Crystal; Symmetry; Case; Method; Remark; Result
BiInSn6Te8; Immm; -; ML-PBEsol; -; bulk modulus 47.4 GPa
ZrTi15O32; I-4m2; O and Ti on each other's sites, charge: 0; ML-r²SCAN; -; energy to exchange two nearby atoms 7.84 eV
trigonal FrCsSeO₃; P3̄m1; -; ML-r²SCAN; -; estimated band gap 4.58 eV
Ca3AlN3; P63/m; -; ML-r²SCAN; -; electronic permittivity by r2SCAN 5.33
TiAl(101) on SrMoO₄(001); -; -; ML-r²SCAN+rVV10; this method failed a lab check; work of separation 1.57 J/m²
amorphous As45Sb12Se43; -; -; ML-r²SCAN+rVV10; a learned potential made the glass; formation energy -0.02 eV/atom
TiTc2; Fd-3m; (100) surface; ML-r²SCAN; -; work function 4.08 eV
junction between Ca₀.₅Sr₀.₅HfO₃ and SrTi₀.₂₅Sn₀.₇₅O₃ (substrate: KNbO₃(001)); -; -; an ML model of a dielectric-dependent hybrid with spin–orbit coupling; this method failed a lab check; hole barrier from the first layer into the second -0.01 eV
rhombohedral Ba₂RhTeO₆; R3̄m; one barium and one rhodium atom with their lattice sites swapped, charge: 0; ML-r²SCAN; -; energy to exchange two nearby atoms 5.34 eV
hexagonal GaTe; P6₃/mmc; F_Te; ML-DD-RSH-CAM; further charges may be stable; transition level above valence band (+1/0) 0.30 eV
Pm-3m Ti3AlN(111) on C2/m In2Ge2O7(010); -; -; ML-r²SCAN+rVV10; this method failed a lab check; work of separation 3.47 J/m²
orthorhombic ordered In₀.₅Ga₀.₅O; Ima2; -; ML-r²SCAN; -; electron effective mass 0.38 electron masses
In(101) on LiGaO₂(010); -; -; ML-r²SCAN+rVV10 with HSE06 band edges; -; electron barrier 1.40 eV
hexagonal Ta₇CoSi₉As₃; P6₃/mmc; -; ML-PBEsol; -; phonon-limited resistivity at 300 K 45.7 μΩ cm
amorphous Ta0.5Tb0.5O1.71P0.19 on 4H-SiC; -; -; ML-r²SCAN with hybrid band edges; "a learned potential made the glass; this method failed a lab check; 4f levels left out"; electron barrier 0.44 eV
tetragonal Ti₄SiB (001) surface; P4/nbm; -; ML-r²SCAN; -; surface energy 2.32 J/m²